Estimated by a model fitted to DFT

formula; space group; case; method; result
MgO; Fm-3m; Cl migration by the interstitial mechanism, rock-salt, charge -1; estimated HSE06; migration enthalpy 1.58 eV
Al2O3; -; interstitial Te atom, q = +2, θ-phase; estimated r2SCAN; hopping barrier for long-range diffusion 0.93 eV
Si; Fd-3m; Lu migration by the interstitial mechanism, diamond-cubic, charge +1; ML-predicted HSE06; migration enthalpy 1.87 eV
tetragonal SrTiO3; -; mobile interstitial Mo, q = +2; surrogate HSE06; diffusion barrier 1.87 eV
MoS2; -; Ca(i), q = +2, bulk 2H; ML-predicted r2SCAN; migration enthalpy 1.37 eV
NiSi2; Fm-3m; Sb hopping via vacancies, fluorite-type, on Si's site, paired with a vacancy of Si; estimated r2SCAN; migration barrier 1.74 eV
La2O3; P-3m1; Pd migration by the interstitial mechanism, hexagonal, charge +1; ML-predicted r2SCAN; migration energy 0.71 eV
CaF2; Fm-3m; Sr_Ca bound to a nearest-neighbour Ca vacancy with charge -2, fluorite-type; ML-r2SCAN; migration barrier 2.53 eV